Pb5ZrGe4O15 [Cmm2], at 300 K | ML-r²SCAN | median heat-carrier speed: 1.76 km/s